Estimates from a network trained on simulations (not calculations)

monoclinic SrAcAlS₄ [P2₁, No. 4]; ML-HSE06 hybrid DFT; ε_inf: 4.73
orthorhombic LaYO₃(110)/tetragonal SrMoO₄(001) junction; ML-r2SCAN+rVV10 with HSE06 band edges; valence-band edge of LaYO₃ above that of SrMoO₄: 1.71 eV
V3La on amorphous HfO2; ML-r2SCAN meta-GGA (remark: a learned potential made the glass); work of separation W_sep without relaxation: 2.85 J m⁻²
H-phase Ti₂AlN(0001) on an anosovite-type Ta₃N₅(001) substrate; ML-r2SCAN+rVV10 (remark: this method failed a lab check); work of separation per unit area: 4.25 J m⁻²
rhombohedral BaSnF₆ [R3̄, No. 148], substitutional Al on the Sn site (Al_Sn); ML-DD-RSH-CAM (remark: further charges may be stable); (+1/0) charge transition level above the VBM: 3.24 eV
rhombohedral CuCoSe₂ [R3m, No. 160]; ML-r2SCAN+rVV10; predicted band gap: 0.00 eV
orthorhombic BaLi₂Se₂ [Pnma, No. 62]; ML-r2SCAN+rVV10; conduction-band effective mass: 0.60 mₑ
AgCdGaSe3 [Cm]; ML-r2SCAN+rVV10 (remark: without LO-TO splitting); highest-frequency Γ mode without LO–TO splitting: 262 cm-1
rhombohedral CoCu₄ [R3̄m, No. 166]; ML-r2SCAN meta-GGA; orientation-averaged linear expansion coefficient α(300 K): 14.4 ppm/K
NbZn₃/AlN(101̄0) Schottky contact; ML-r2SCAN with HSE06 band edges (remark: this method failed a lab check); Ec − EF at the interface: 2.83 eV
monoclinic V₅Te₈ [C2/m, No. 12]; ML-r2SCAN meta-GGA (remark: without LO-TO splitting); highest-frequency Γ mode without LO–TO splitting: 255 cm-1
HfO₂-Bi₂O₃-SiO₂ glass (17.6 mol% SiO₂ and 9.9 mol% Bi₂O₃, balance HfO₂); ML-r2SCAN+rVV10 (remark: a learned potential made the glass); formation energy: -3.22 eV/atom
tetragonal TaPt₉Sn₂ [P4/mmm, No. 123]; ML-r2SCAN meta-GGA; ΔEf: -0.50 eV/atom
junction between BiScO₃ and Bi₀.₅Y₀.₅ScO₃, pseudomorphic on SrHf₀.₂₅Ti₀.₇₅O₃(001); an ML model of a dielectric-dependent hybrid + spin-orbit coupling (remark: this method failed a lab check); valence-band edge of BiScO₃ above that of Y₀.₅Bi₀.₅ScO₃: -0.04 eV
tetragonal Sr₂Cu₂TeSeF₂ [P4mm, No. 99]; ML-r2SCAN meta-GGA (remark: without LO-TO splitting); highest-frequency Γ mode without LO–TO splitting: 282 cm-1
HfGe3O8 [P1], Hf and Ge on each other's sites, charge: 0; ML-r2SCAN meta-GGA; formation energy of a pair of neighbouring anti-site defects: 0.79 eV
rhombohedral Ge₂AsF [R3m, No. 160], pair of F_As and As_F antisite defects, charge: 0; ML-r2SCAN+rVV10; formation energy of a pair of neighbouring anti-site defects: 1.75 eV
(110)-oriented tetragonal Co₄Mg surface [I4/m, No. 87]; ML-r2SCAN meta-GGA; γ_surf: 1.94 J m⁻²
NiMo/amorphous SiO₂ interface; ML-r2SCAN meta-GGA (remark: a learned potential made the glass); work of separation W_sep without relaxation: 1.00 J m⁻²
monoclinic Al₂GeS₄ [C2/m, No. 12]; ML-r2SCAN meta-GGA; predicted band gap: 1.03 eV
rhombohedral Sb [R3̄m, No. 166], dilute In dopant; ML-r2SCAN+rVV10; dissolution energy from the elemental solute: 0.12 eV
Ru alloyed with Br (T = 550 K); ML-r2SCAN meta-GGA; ΔG_seg at grain boundaries: -1.59 eV
(102)-oriented orthorhombic BaGa₄Se₇ surface [Pmn2₁, No. 31]; ML-r2SCAN meta-GGA; E_vac − E_VBM: 5.42 eV
tetragonal K₂SrSnSe₄ [I4̄2m, No. 121]; ML-r2SCAN+rVV10; effective mass of holes: 1.26 mₑ
Mg2GaTaO6 [P21/c]; ML-r2SCAN meta-GGA (remark: without LO-TO splitting); highest-frequency Γ mode without LO–TO splitting: 821 cm-1
triclinic Ge₄SeO₃ [P1̄, No. 2], Ge diffusion via vacancies, ion charge: 2, path: the easiest; ML-r2SCAN+rVV10 on a learned potential's paths; activation barrier for hopping: 0.77 eV
NbB₂/BAs(001) Schottky contact; ML-r2SCAN meta-GGA; energy per unit interface area: 1.72 J m⁻²
Ba(110) on TiO2(110) (rutile structure); ML-r2SCAN+rVV10 (remark: this method failed a lab check); interface separation energy: 2.39 J m⁻²
orthorhombic CsCe₂Se₅ [Cmcm, No. 63]; ML-HSE06 hybrid DFT; predicted band gap: 0.00 eV
(110)-oriented tetragonal Mg₄Ag₃ surface [I4/mmm, No. 139]; ML-r2SCAN meta-GGA; electron work function: 4.04 eV
NiB/AlGaN₂(0001) Schottky contact; ML-r2SCAN with HSE06 band edges (remark: this method failed a lab check); Ec − EF at the interface: 2.22 eV
monoclinic Ta₂ZnSe₄S₂ [C2/m, No. 12]; ML-r2SCAN+rVV10; elastic shear modulus: 23.0 GPa